Surrogate-model predictions

We ran ML-r2SCAN+rVV10 on the Ho(0001)/Lu(10-11) interface and found that its ideal work of separation is 2.58 J/m^2.
We ran ML-r2SCAN+rVV10 on the Cu(100)/FeSi2(010) interface (remark: this method failed a lab check: work of separation) and found that its ideal work of separation is 2.45 J/m^2.